CaZn3O4 in Pmn21, no. 31, F_O center | ML-r2SCAN with HSE06 band edges (remark: further charges may be stable) | transition level above valence band (+1/0): 3.09 eV
Na3InV2O8 in Pnnm, (310) surface | ML-r2SCAN meta-GGA | ionization potential: 6.31 eV
CoAs on InGaP2(110) | ML-r2SCAN meta-GGA | interface energy: 0.95 J/m²
BH16C10NO7(10-2) slab in P21/c, no. 14 | ML-r2SCAN+rVV10 | ionization potential: 5.97 eV
Y4MgAu5(110) slab in P4/mmm, no. 123 | ML-r2SCAN meta-GGA | work function: 3.38 eV
melt-quenched amorphous Te-Ge-Ga (33 at.% Ge and 5 at.% Ga, balance Te) | ML-r2SCAN+D3 (remark: a learned potential made the glass) | estimated gap without tail states: 0.92 eV
HfSn2GeMoPdO12 in P42nm | ML-r2SCAN meta-GGA | mean linear thermal expansion at 300 K: 4.4 ppm/K
KSb3O4Br2 in Amm2 | ML-r2SCAN meta-GGA | hole mass: 1.33 m_e
C2/m CoGe(110) on P21/m TaSe3(10-1) | ML-r2SCAN+rVV10 (remark: this method failed a lab check) | work of separation: 1.09 J/m²
Cd3CoCl8 in R-3m | ML-r2SCAN+U+rVV10 | hole mass: 3.3 m_e
C4H8Li2O8 in P-1, no. 2 | ML-r2SCAN+U and HSE06 | static dielectric constant: 4.13
KLi4NbO5 in P-1, no. 2, W_Nb center | ML-r2SCAN with HSE06 band edges (remark: further charges may be stable) | transition level above valence band (0/-1): 4.99 eV
Ag2ScInTe4 in I-42m | ML-HSE06 hybrid DFT | estimated band gap: 1.75 eV
Ti3Ru2Fe in P4/mmm, no. 123 | ML-r2SCAN meta-GGA | bulk modulus: 207 GPa
KMnScS3 in R-3 | ML-r2SCAN meta-GGA | electron effective mass: 2.44 m_e
monolayer Bi2Se3 on Fe(110) | ML-r2SCAN+rVV10 with HSE06 band edges (remark: this method failed a lab check) | electron barrier: -0.59 eV